# Approximate values from a learned model for real and hypothetical materials (not first-principles results)

ML-r2SCAN+U shifted to the HSE06 gap run on trigonal MnRh2VO6 (P3c1) finished: birefringence in the long-wavelength limit = 0.164
ML-r2SCAN+U shifted to the HSE06 gap run on monoclinic Na2VHO2 (Cc) finished: birefringence in the long-wavelength limit = 0.170
ML-r2SCAN shifted to the HSE06 gap run on triclinic Ca3Ge2B6Sb2O21 (P-1) finished: birefringence in the long-wavelength limit = 0.044
ML-r2SCAN+U shifted to the HSE06 gap run on monoclinic RbCoCl3 (Cm) finished: birefringence in the long-wavelength limit = 0.0228
ML-r2SCAN+U shifted to the HSE06 gap run on monoclinic Ba2ScBeAl2F15 (C2/c) finished: birefringence in the long-wavelength limit = 0.0069
ML-r2SCAN+rVV10 shifted to the HSE06 gap run on orthorhombic Cs2GeTe3 (Cmc21) finished: birefringence in the long-wavelength limit = 0.251
ML-r2SCAN+rVV10 shifted to the HSE06 gap run on C6H4BrNO3 (P21/c) finished: birefringence in the long-wavelength limit = 0.46
ML-r2SCAN shifted to the HSE06 gap run on trigonal BaPdIrO6 (P312) finished: birefringence in the long-wavelength limit = 0.40